ML-r²SCAN gives K₃ErSi₃O₁₀H₂ [Pnma] (remark: 4f levels left out) a predicted band gap of 5.29 eV.
ML-r²SCAN predicts that BeLi₆O₄ [P3₂] (remark: without LO-TO splitting) has a highest zone-center phonon frequency of 825 cm⁻¹.
ML-r²SCAN gives Sb₃W/a-HfSiO₄ (remark: a learned potential made the glass; this method failed a lab check) an effective work function of 4.74 eV.
ML-r²SCAN gives Cu3Ti on amorphous HfSiO4 (remark: a learned potential made the glass) a unrelaxed work of separation of 1.42 J/m².
ML-r²SCAN+rVV10 predicts that the (111) surface of Ho2RuCu [Fm-3m] has a surface energy of 1.60 J/m².
ML-r²SCAN+rVV10 predicts that Au(001) bonded to rutile-structured SnO₂(101) (remark: this method failed a lab check) has a work of separation of 1.22 J/m².
ML-HSE gives CrBi2IrS4 [R3m] a predicted band gap of 0.00 eV.
an ML model of the study of adsorption in HSE06+D4 (starting from r²SCAN's structures) gives Na₂Rb(21-30) [P6/mmm] an adsorption energy of CH3 by HSE06+D4 of 0.62 eV.
ML-r²SCAN+rVV10 gives cubic Cs₂TeBr₆(100) deposited on tetragonal CuAlS₂(110), coincidence cell 2 (remark: this method failed a lab check) a work of separation of 0.22 J/m².
ML-r²SCAN+rVV10 predicts that B₁₀H₉NO [P2₁] has a mean electron effective mass of 5.0 electron masses.
ML-r²SCAN predicts that Y in Au at 800 K has a free energy of segregation to grain boundaries of -0.39 eV.
ML-r²SCAN gives Ru₂SrAs₂ [I4/mmm] a plasma frequency of 3.48 eV.
ML-r²SCAN gives the (10-14) surface of La2MgSnO6 [R-3] an adsorption energy of F by r2SCAN of 0.00 eV.
an ML model of the study of a defect (r²SCAN, against HSE06's band edges) gives P_Si in BaSiN₂ [Cmce] (remark: further charges may be stable) a defect's formation energy in mid-gap, under the growth that favours it of 0.39 eV.
ML-HSE predicts that the (12-30) surface of Cu2SiO3 [P63/m] (from the bulk band edges) has an ionization potential of 6.25 eV.
ML-r²SCAN gives CsCo2Al9 [P6/mmm] a shear modulus of 59 GPa.